Estimates from a network trained on simulations for known or invented materials:

compound  theory  remark  work of separation [J/m²]
Ca (001)/NaTaO₃ (010) interface  ML-r2SCAN+rVV10  this method failed a lab check  1.2
Sb(0001) on LaGaO3(010) (orthorhombic perovskite structure)  ML-r2SCAN+rVV10  this method failed a lab check  1.2
Cd (0001)/YSi (010) interface  ML-r2SCAN+rVV10  this method failed a lab check  1.5
Cr (110)/TaC (001) interface  ML-r2SCAN+rVV10  this method failed a lab check  3.2
Ir (111)/NaTaO₃ (010) interface  ML-r2SCAN+rVV10  this method failed a lab check  0.7
Ir (001)/MoSi₂ (101) interface  ML-r2SCAN+rVV10  this method failed a lab check  5.2
Mo(110) on YB6(111) (calcium hexaboride structure)  ML-r2SCAN+rVV10  this method failed a lab check  3.4
Cr (110)/La₂O₃ (0001) interface  ML-r2SCAN+rVV10  this method failed a lab check  1.7